A fitted model's guesses for materials that may not exist (not simulated directly).

crystal	space group	system	method	remark	result
Mg2Au4Al3Sn	P-4m2	-	ML-DFT (r2SCAN)	probably metallic, and in good metals electrons carry most of the heat	minimum lattice thermal conductivity 0.543 W/(m K)
In5Ga4Bi2	C2/m	-	ML-DFT (r2SCAN)	-	rms Fermi velocity 8.1 ×10⁵ m/s
CoBe2S6	C2/m, monoclinic	(11-1) face	ML-DFT (r2SCAN)	-	tensile surface stress averaged over directions 0.14 N/m
Au4In3Cr	Pmm2, orthorhombic	-	ML-DFT (r2SCAN)	-	interband ε2 (2 eV) 20.7
Mg3Zn3B2C2N2Cl4	P-1, triclinic	-	ML-r²SCAN + spin-orbit coupling	-	conduction spin splitting coefficient α 0.0000 eV Å
BaMg3Pt2	C2/m, monoclinic	-	ML-DFT (r2SCAN)	-	highest plasma frequency 3.77 eV
Ba2Y3Sc2	Cmmm, orthorhombic	-	ML-DFT (r2SCAN)	-	interband ε2 (1.25 eV) 26.2
CoNi2Ir2PdPt16	C2/m, monoclinic	-	ML-DFT (r2SCAN)	-	colour CIELAB (L*) 88.5
Ca5CdS6	C2/m, monoclinic	-	ML-DFT (r2SCAN)	-	hole Frohlich coupling 2.35
CaTiF6 (calcium fluorotitanate)	Fm-3m, cubic	-	ML-r²SCAN + spin-orbit coupling	-	valence spin splitting 0.00 meV
YSnBi3Pd5Rh3	P4/nmm	-	ML-DFT (r2SCAN)	-	elastic constant (C13) 116 GPa
Cu3VSeS3	R3m, rhombohedral	(01-18) face	ML-DFT (r2SCAN)	-	filled surface states above valence top 0.196 eV
InGaAs (81.25% In)/GaAsSb (75% Sb) heterostructure, (001) orientation, at the in-plane lattice constant of InAs	-	-	ML-HSE06 + spin-orbit coupling	-	estimated first layer's gap 0.281 eV
Ba2OTe	P4/nmm, tetragonal	-	ML-r²SCAN+rVV10	-	mean phonon frequency 137 cm-1
Sc3MgAg4	P4/mmm, tetragonal	-	ML-DFT (r2SCAN)	-	Young's modulus 85 GPa
Ni3Au5	Cmmm, orthorhombic	-	ML-DFT (PBEsol)	-	magnetisation 0.029 T